| Crystal | Functional | Remark | Estimated optical band gap Eg from the Tauc plot [eV] |
|---|---|---|---|
| amorphous Hf90Ge6La4 oxynitride with 50% N | ML-r2SCAN with HSE06's shift | a learned potential made the glass; this method failed a lab check | 3.2 |